AlP0.8125N0.1875/Hg0.0625Mg0.9375S0.8125Se0.1875 on InP(001) was studied in ML-HSE06 with spin–orbit coupling (remark: this method failed a lab check), where its conduction band offset ΔE_c (positive if lower in AlP0.8125N0.1875) equals 0.36 eV.